Estimated by a model fitted to DFT

Crystal  Case  Method  Remark  Result
rhombohedral perovskite LaAlO<sub>3</sub>  N<sub>O</sub>-Re<sub>La</sub> pair  ML-HSE06  shallow levels aren't counted  (2−/3−) CTL above the VBM 5.25 eV
zinc-blende AlAs  C<sub>As</sub>-Mn<sub>i</sub> pair  surrogate HSE06  shallow levels aren't counted  (0/−) CTL above the VBM 1.94 eV